Surrogate-model predictions

{"compound": "P63/mmc Hf2S(0001) on Fm-3m TbN(100)", "method": "ML-r2SCAN+rVV10", "remark": "this method failed a lab check: work of separation", "work of separation (WoS) [J m-2]": 3.18}
{"compound": "LaMg3(110) on a Ni3P(100) substrate", "method": "ML-r2SCAN+rVV10", "work of separation (WoS) [J m-2]": 3.05}
{"compound": "Rh(111) on a CuInSe2(101) substrate", "method": "ML-r2SCAN+rVV10", "remark": "this method failed a lab check: work of separation", "work of separation (WoS) [J m-2]": 2.08}
{"compound": "TeO2(101)/Ta(110) interface", "method": "ML-r2SCAN+rVV10", "remark": "this method failed a lab check: a work of adhesion's change between two substrates", "interfacial cleavage energy [J m-2]": 3.65}
{"compound": "TiTc(110) on a W2C(010) substrate", "method": "ML-r2SCAN+rVV10", "work of separation (WoS) [J m-2]": 5.27}
{"compound": "Ta4N5(001) on a PbSe(100) substrate", "method": "ML-r2SCAN+rVV10", "remark": "this method failed a lab check: work of separation", "work of separation (WoS) [J m-2]": 1.13}
{"compound": "ScAl3(100) on a cubic CdSe(100) substrate", "method": "ML-r2SCAN+rVV10", "remark": "this method failed a lab check: work of separation", "work of separation (WoS) [J m-2]": 1.33}
{"compound": "RbGeI3(100) on a PbBrF(001) substrate", "method": "ML-r2SCAN+rVV10", "work of separation (WoS) [J m-2]": 0.2}
{"compound": "Zr(0001) on a TiSi2(010) [Fddd] substrate", "method": "ML-r2SCAN+rVV10", "work of separation (WoS) [J m-2]": 3.55}
{"compound": "NdZn(110) on a Rb2PtS2(011) substrate", "method": "ML-r2SCAN+rVV10", "remark": "this method failed a lab check: work of separation", "work of separation (WoS) [J m-2]": 0.79}
{"compound": "Al(111) on a BaTe(100) substrate", "method": "ML-r2SCAN+rVV10", "remark": "this method failed a lab check: work of separation", "work of separation (WoS) [J m-2]": 0.53}
{"compound": "WB(112) on a ZrH2(101) substrate", "method": "ML-r2SCAN+rVV10", "work of separation (WoS) [J m-2]": 2.93}